1. rhombohedral lithium niobite in R3m, 300 K: ML-r²SCAN phonon thermal conductivity of the isotopically pure crystal 20.3 W/m·K
2. rhombohedral CaSnBi₂O₆ in R3̄, 300 K: ML-r²SCAN phonon thermal conductivity of the isotopically pure crystal 2.05 W/m·K
3. monoclinic NiMg₁₀SrP₈ in C2/c: ML-r²SCAN direction-averaged phonon thermal conductivity of the isotopically pure crystal at 300 K from the Boltzmann transport equation with r2SCAN 1.55 W/m·K
4. monoclinic MoLaN₃ in P2₁/m: ML-r²SCAN direction-averaged phonon thermal conductivity of the isotopically pure crystal at 300 K from the Boltzmann transport equation with r2SCAN 5.6 W/m·K